Machine-learning estimates for materials that may not exist:

When Tc in Ti at 650 K is calculated with ML-r2SCAN meta-GGA, the free energy of segregation to grain boundaries is -0.4 eV. When the Ni(Te) alloy at 900 K is calculated with ML-r2SCAN meta-GGA, the free energy of segregation to grain boundaries is -0.9 eV.